# Approximate values from a learned model for possibly hypothetical materials (not simulated directly)

Cd2Ti3Te3N6O26 (Imm2, No. 44), at 300 K; ML-r2SCAN+U; isotopically pure lattice thermal conductivity 1.01 W/(m K)
GaAgSiO4 (P2_1/c, No. 14); ML-r²SCAN; mean lattice thermal conductivity with one isotope of each element at 300 K by the Boltzmann equation in r2SCAN 1.46 W/(m K)
MnSnO3 (R-3), at 300 K; ML-r2SCAN+U; isotopically pure lattice thermal conductivity 8.6 W/(m K)
SrBa2Ge6O12N2 (P-3, No. 147), at 300 K; ML-r²SCAN; isotopically pure lattice thermal conductivity 1.67 W/(m K)
Gd2O2Te (Pnnm); ML-r2SCAN+rVV10; mean lattice thermal conductivity with one isotope of each element at 300 K by the Boltzmann equation in r2SCAN 5.4 W/(m K)
Tl4CaBaS4 (P4/nbm, No. 125); ML-r²SCAN; mean lattice thermal conductivity with one isotope of each element at 300 K by the Boltzmann equation in r2SCAN 0.71 W/(m K)
MgSc2TiN4 (Pmn21), temperature: 300; ML-r²SCAN; mean lattice thermal conductivity with one isotope of each element at 300 K by the Boltzmann equation in r2SCAN 33 W/(m K)
ReAsCl4 (I4, No. 79), at 300 K; ML-r2SCAN+rVV10; isotopically pure lattice thermal conductivity 0.97 W/(m K)
TiCa6O8 (Fm-3m, No. 225); ML-r²SCAN; mean lattice thermal conductivity with one isotope of each element at 300 K by the Boltzmann equation in r2SCAN 8.1 W/(m K)
CaGeF6 (R-3, No. 148), at 300 K; ML-r²SCAN; isotopically pure lattice thermal conductivity 1.71 W/(m K)
BaAsF7 (P-1, No. 2), at 300 K; ML-r²SCAN; isotopically pure lattice thermal conductivity 0.77 W/(m K)
Bi2ZnSnO6 (R3), at 300 K; ML-r²SCAN; isotopically pure lattice thermal conductivity 2.58 W/(m K)
potassium thioantimonite (K3SbS3) (P2_13, No. 198); ML-r²SCAN; mean lattice thermal conductivity with one isotope of each element at 300 K by the Boltzmann equation in r2SCAN 0.48 W/(m K)
Ca2Mg2Al3B3O13 (R-3), temperature: 300; ML-r²SCAN; mean lattice thermal conductivity with one isotope of each element at 300 K by the Boltzmann equation in r2SCAN 5.2 W/(m K)
Li2NH3Te (P2_1/c, No. 14), at 300 K; ML-r²SCAN; isotopically pure lattice thermal conductivity 1.95 W/(m K)
Y4SiSe4 (C2/m, No. 12), at 300 K; ML-r2SCAN+rVV10; isotopically pure lattice thermal conductivity 6.4 W/(m K)